Machine-learning estimates for possibly hypothetical materials (not calculations)

ML-r²SCAN run on Fr₃MgH₅(100) (space group I4/mcm), from the bulk band edges finished: ionization energy = 3.15 eV
ML-r²SCAN+U run on ZnSc₂HfO₆ (space group Ibca), neutral O vacancy, O-rich finished: defect formation energy = 5.88 eV
ML-r²SCAN+rVV10 with HSE06 band edges run on P63/mmc WSe2(0001) on Fddd Ag2SeO4(001) finished: valence offset (film less substrate) = 1.41 eV
ML-r²SCAN run on Mn₃SbF₁₂ (space group P6₃/mmc) finished: predicted band gap = 1.16 eV
ML-r²SCAN run on Sr₅CdIr₄O₁₈(111̄) (space group C2) finished: surface energy = 0.67 J/m2
ML-r²SCAN+rVV10 run on Pm-3m HfIr3(111) on Immm CsO(010) (remark: this method failed a lab check) finished: work of separation = 1.32 J/m²
ML-r²SCAN run on ZnBe₄Se₅(102̄) (space group P2₁) finished: surface energy = 0.45 J/m2
ML-r²SCAN+rVV10 with HSE06 band edges run on WTe₂ (space group P6₃/mmc), antisite Te on the W sublattice (remark: further charges may be stable) finished: transition level above valence band (+1/0) = 0.34 eV
ML-r²SCAN run on K3LiTlAs3H6O7 (space group P4/nmm) finished: mean electron mass = 1.11 m_e
ML-r²SCAN+rVV10 run on Cd₂MgTe₂F₂ (space group P4/nmm) finished: predicted band gap = 0.96 eV
ML-r²SCAN run on Er5Sb2 (space group I4132) finished: plasma frequency = 1.70 eV
ML-r²SCAN+rVV10 run on NaTlCoBr₃ (space group C2/c) finished: predicted band gap = 1.72 eV
ML-r²SCAN+rVV10 run on amorphous Mg96K4 oxynitride with 48% N (remark: a learned potential made the glass) finished: density = 2.74 g/cm³
an ML model of a dielectric-dependent hybrid+SOC run on AgTaO3/LaInO3 on SrSn0.5Ti0.5O3(001) (remark: this method failed a lab check) finished: electron barrier from the first layer into the second = 1.29 eV
ML-DD-RSH-CAM with spin-orbit coupling run on K2NaScTcTeO9 (space group C2/c) finished: predicted band gap = 3.68 eV
ML-HSE run on Sr₂HfO₄(111) (space group Pbam), from the bulk band edges finished: ionization energy = 5.13 eV